Machine-learning estimates for real and hypothetical materials (not first-principles results):

1. SrCuSn (P-6m2, no. 187): ML-DFT-r2SCAN imaginary part of the interband dielectric function at 3 eV 5.31
2. Ba2Au7Ge (P-4m2): ML-DFT-r2SCAN imaginary part of the interband dielectric function at 3 eV 7.71
3. CaGa2Cu3Ir3 (Amm2, no. 38): ML-DFT-r2SCAN imaginary part of the interband dielectric function at 3 eV 11.6
4. Au2CoAl (P4/mmm): ML-DFT-r2SCAN imaginary part of the interband dielectric function at 3 eV 14.9
5. Sr4ScMg5 (P4/mmm): ML-DFT-r2SCAN imaginary part of the interband dielectric function at 3 eV 6.11
6. Ce8AsP3Te4 (Cm, no. 8): ML-r2SCAN+rVV10 imaginary part of the interband dielectric function at 3 eV 8.0
7. AgGa3Al (P21/m): ML-DFT-r2SCAN imaginary part of the interband dielectric function at 3 eV 11.0
8. SrCaPt2Sn4 (Amm2, no. 38): ML-DFT-r2SCAN imaginary part of the interband dielectric function at 3 eV 13.4
9. Ca2Pd6B (P4/mmm): ML-DFT-r2SCAN imaginary part of the interband dielectric function at 3 eV 10.8
10. Mg5Al5GaHg4S (I4/mcm): ML-DFT-r2SCAN imaginary part of the interband dielectric function at 3 eV 14.8
11. PtAuBi (P63mc, no. 186): ML-r2SCAN+rVV10 imaginary part of the interband dielectric function at 3 eV 14.4
12. Ca3RhAg2 (Cmmm, no. 65): ML-DFT-r2SCAN imaginary part of the interband dielectric function at 3 eV 4.71